ML-r2SCAN gives AgMg14Si (space group Amm2) a formation energy of 0.01 eV/atom.
ML-r2SCAN predicts that Zn3Mg2Sr2 (space group C2/m) has a formation energy of -0.15 eV/atom.
ML-r2SCAN+rVV10 predicts that MgLi2SiSe4 (space group Pmn21) has a formation energy of -1.13 eV/atom.
ML-r2SCAN+rVV10 predicts that SnCr2O4 (space group Pnma) has a formation energy of -1.98 eV/atom.